Estimated by a model fitted to DFT

surrogate HSE06 run on cuprite Cu₂O, P(O)–F(O) pair finished: binding energy (positive if they attract) (F_O(+1) + P_O(0) → F_O–P_O(+1)) = 0.17 eV
ML-predicted HSE06 run on α-quartz SiO2 (P3221), interstitial Cu next to interstitial F finished: binding energy (positive if they attract) (Cu_i(+1) + F_i(0) → Cu_i–F_i(+1)) = 1.93 eV
surrogate HSE06 run on baddeleyite-type HfO₂, Niᵢ–Lu(Hf) pair finished: binding energy (positive if they attract) (Lu_Hf(-1) + Ni_i(+3) → Lu_Hf–Ni_i(+2)) = 0.94 eV
ML-estimated HSE06 run on monoclinic InGaZnO₄ (P2/m, No. 10), Mg(Zn)–Cd(Ga) pair, ordered alloy finished: binding energy (positive if they attract) (Cd_Ga(-1) + Mg_Zn(0) → Cd_Ga–Mg_Zn(-1)) = 0.03 eV
surrogate HSE06 run on zinc-blende GaAs (F-43m), Li on Ga's site next to Na on Ga's site finished: binding energy (positive if they attract) (Fermi level at the conduction band's bottom) = -1.18 eV
estimated HSE06 run on beta-Si3N4 (P63/m), interstitial Cr next to interstitial K finished: binding energy (positive if they attract) (Cr_i(0) + K_i(+1) → Cr_i–K_i(+1)) = 0.58 eV
ML-predicted HSE06 run on 4H-SiC, F(C)–Al(C) pair finished: binding energy (positive if they attract) (Al_C(0) + F_C(+3) → Al_C–F_C(+3)) = 0.93 eV
ML-estimated HSE06 run on ZnO, Ta(Zn)–S(O) pair finished: binding energy (positive if they attract) (Fermi level at the valence band's top) = -0.31 eV